Neural-network predictions.

Cd3Cu2BiRhCl14 (space group Cc)
functional: ML-r2SCAN+SOC
k-linear conduction-band spin-splitting coefficient: 0.1057 eV Å

Hf4CrCu8Sn2 (space group P-3m1)
functional: ML-r2SCAN meta-GGA
F_vib(1000 K): -434 meV/atom

intermetallic Zr2RhIr (space group Amm2)
functional: ML-r2SCAN meta-GGA
R(550 nm): 52.9 %

Hf10Si3Ge3C (space group Pnnm)
functional: ML-r2SCAN meta-GGA
DOS at EF: 0.451 per eV per atom

La2Zn2Cr2IrRu3 (space group I4/mmm)
functional: ML-r2SCAN meta-GGA
stiffness matrix element C33: 140 GPa

ZnAg2GeTe4AuS3 (space group R3m)
functional: ML-r2SCAN+rVV10
stiffness matrix element C13: 40 GPa

Sb2Se (space group P-3m1)
functional: ML-r2SCAN+rVV10
stiffness matrix element C44: 25.4 GPa

intermetallic CuInGa2 (space group Cmcm)
functional: ML-r2SCAN meta-GGA
mean-field ordering temperature: 128 K

Ra3CoScO6 (space group R-3c)
functional: ML-r2SCAN+U
θD (from mean phonon frequency): 542 K

Sr3ScFeRhO9 (space group P-6)
functional: ML-r2SCAN+U
interband ε2 at 1.5 eV: 4.75

Li5B6C6 (space group P-31m)
functional: ML-r2SCAN meta-GGA
stiffness matrix element C12: 91 GPa

HfSn(PO4)2 (space group P-1)
functional: ML-HSE06 hybrid DFT
sub-bandgap reflectance: 0.085